Properties predicted by machine learning for possibly hypothetical materials:

At the ML-r2SCAN level, rhombohedral Ta2FePtZr2 (R-3m, #166) (remark: without LO-TO splitting) shows a top zone-centre optical mode of 255 cm^-1.